C2/m Ga4GeO8(001) on Pm-3m SrTiO3(100) by ML-r2SCAN+rVV10 (remark: this method failed a lab check) → work of separation 1.59 J/m²
Ac(100)/ferroelectric orthorhombic HfO2(110) stack by ML-r2SCAN+rVV10 (remark: this method failed a lab check) → work of separation 1.80 J/m²
Ba2OTe(001)/TaNi2(001) stack by ML-r2SCAN+rVV10 (remark: this method failed a lab check) → work of separation 1.29 J/m²
AlAs(110)/cubic CdSe(110) stack by ML-r2SCAN+rVV10 (remark: this method failed a lab check) → work of separation 0.99 J/m²
ThO2(110)/Cu2GeSe3(010) stack by ML-r2SCAN+rVV10 (remark: this method failed a lab check) → work of separation 1.34 J/m²
NdGa2(10-11)/SiC(110) (F-43m) stack by ML-r2SCAN+rVV10 (remark: this method failed a lab check) → work of separation 2.45 J/m²
PtGeSe(010)/BaSnO3(100) stack, fit 2 by ML-r2SCAN+rVV10 (remark: this method failed a lab check) → work of separation 0.68 J/m²
NiB(110)/SrTiO3(110) stack by ML-r2SCAN+rVV10 (remark: this method failed a lab check) → work of separation 1.36 J/m²
GeSb2Te4(0001)/rhombohedral InSe(0001) stack by ML-r2SCAN+rVV10 (remark: this method failed a lab check) → work of separation 0.25 J/m²
GaAs(110)/CaMoO4(001) stack by ML-r2SCAN+rVV10 (remark: this method failed a lab check) → work of separation 0.40 J/m²
Fm-3m NiSi2(110) on R-3m NaInSe2(01-12) by ML-r2SCAN+rVV10 (remark: this method failed a lab check) → work of separation 0.61 J/m²
BAs(110)/CuGaS2(110) stack, fit 2 by ML-r2SCAN+rVV10 (remark: this method failed a lab check) → work of separation 1.01 J/m²
Fm-3m LaMg3(100) on P42/nmc ZrO2(100) by ML-r2SCAN+rVV10 (remark: this method failed a lab check) → work of separation 1.50 J/m²
SiC(100) (F-43m)/CdTe(100) stack by ML-r2SCAN+rVV10 (remark: this method failed a lab check) → work of separation 2.67 J/m²
Fm-3m NbC(100) on P63/m PrBr3(10-11) by ML-r2SCAN+rVV10 (remark: this method failed a lab check) → work of separation 0.39 J/m²
NiS(11-20)/MgB9N(0001) stack by ML-r2SCAN+rVV10 (remark: this method failed a lab check) → work of separation 2.30 J/m²
Pt2Si3(0001)/RuB2(100) stack, fit 2 by ML-r2SCAN+rVV10 (remark: this method failed a lab check) → work of separation 3.13 J/m²
HfRu(100)/SrN2O6(100) stack by ML-r2SCAN+rVV10 (remark: this method failed a lab check) → work of separation 4.50 J/m²
PbS(110)/SrCu2O2(100) stack by ML-r2SCAN+rVV10 (remark: this method failed a lab check) → work of separation 0.95 J/m²
NbC(100)/CaS(100) stack by ML-r2SCAN+rVV10 (remark: this method failed a lab check) → work of separation 0.68 J/m²
trigonal SiO2(10-10)/Sr2Ta2O7(010) stack by ML-r2SCAN+rVV10 (remark: this method failed a lab check) → work of separation 2.02 J/m²
P63/mmc La(0001) on P63/mmc CuScO2(11-20) by ML-r2SCAN+rVV10 (remark: this method failed a lab check) → work of separation 1.97 J/m²
Fm-3m CeO2(110) on Fm-3m YSe(100) by ML-r2SCAN+rVV10 (remark: this method failed a lab check) → work of separation 2.45 J/m²
La2Hf2O7(110)/Zn(0001) stack by ML-r2SCAN+rVV10 (remark: this method failed a lab check) → work of separation 0.67 J/m²